| formula | space group | system | functional | result |
|---|---|---|---|---|
| Ba4Ta2O9 | P-6 | (0001) slab | ML-r2SCAN | γ_surf 0.7 J/m^2 |
| Hf7TeO16 | P2_1 | - | ML-r2SCAN | optical dielectric constant 4.7 |